monoclinic Sr2YPuO6 in P21/c, v_O⁰ center, O-rich by ML-r2SCAN → formation energy 4.97 eV